Surrogate-model predictions for possibly hypothetical materials

1. AgNbO3/LaScO3 heterostructure, pseudomorphic on NdGaO3(001): an ML model of a dielectric-dependent hybrid+SOC (remark: this method failed a lab check) valence band step from LaScO3 to AgNbO3 0.9 eV
2. LaSe(100) on a BP(110) substrate, coincidence cell 2: ML-r2SCAN+rVV10 with HSE06 band edges (remark: this method failed a lab check) Schottky barrier height for electrons 1.2 eV
3. In0.125Ga0.875As/MgSe on GaAs(001): ML-HSE06+SOC (remark: this method failed a lab check) conduction band step from In0.125Ga0.875As to MgSe 0.6 eV
4. RuAl(110)/Mg-terminated KMgF3(001): ML-r2SCAN+rVV10 with HSE06 band edges Schottky barrier height for electrons 4.4 eV
5. trigonal Bi3SbP4 in P3m1: ML-r2SCAN+rVV10 G 26 GPa
6. monoclinic Cu2PdO4 in C2/m: ML-r²SCAN E_form -0.6 eV per atom
7. P-6m2 ZrTe(10-10) on Pnma MoO3(100): ML-r2SCAN+rVV10 with HSE06 band edges (remark: this method failed a lab check) Schottky barrier height for electrons 0.3 eV
8. La in the Ta matrix (T = 900 K): ML-r²SCAN free energy of grain boundary segregation -1.3 eV
9. cubic Ba2GaNbO6 in Fm-3m, neutral Nb vacancy (V_Nb), in the niobium-rich limit: ML-r²SCAN defect formation enthalpy ΔHf 15.6 eV
10. Ca4GeSb7 in Pm: ML-r2SCAN, from the Fermi surface mean plasma frequency 3.2 eV
11. rhombohedral ordered SrTe0.75S0.25 in R-3m: ML-r2SCAN+rVV10 (remark: without LO-TO splitting) top zone-centre optical mode 208 cm^-1
12. orthorhombic Sr4Sc4S5O5(001) slab in Cmmm: ML-r2SCAN+rVV10 ionisation energy 5.1 eV